Surrogate-model predictions (not simulated directly).

Compound & Space group & Case & Method & Remark & Result \\
\hline
Cu$_{2}$ZnGeTe$_{4}$ & I-4, #82 & Ni replacing Cu (NiCu), in the growth limit that most favours this defect & ML-r²SCAN+rVV10 with HSE06 band edges & further charges may be stable & defect formation energy at mid-gap 0.70 eV \\
AgCdGaTe$_{3}$ & Cm, #8 & at a temperature of 300 K & ML-r²SCAN+rVV10 & - & κ$_{L}$ (isotopically pure) 1.64 W/mK \\